At the ML-r2SCAN meta-GGA level, amorphous B50N45H5 (density 2.531 g/cm³) (remark: a learned potential made the glass) shows a total dielectric constant (electronic + ionic) of 7.5.

According to an ML model of a dielectric-dependent hybrid+SOC, the Y0.5Bi0.5Al0.5Lu0.5O3–Sr0.5Ba0.5TiO3 heterointerface, coherently strained to (001)-oriented CaZr0.5Ge0.5O3 (remark: this method failed a lab check) has a conduction band lineup (Ba0.5Sr0.5TiO3 measured from Y0.5Bi0.5Al0.5Lu0.5O3) of -1.59 eV.

According to ML-r2SCAN meta-GGA, Y3ZrF (Pm-3m) has a bare plasma frequency ωpl of 2.59 eV.

At the ML-r2SCAN+rVV10 level, As3Te4S2 (P-1) shows a bulk elastic modulus of 17.1 GPa.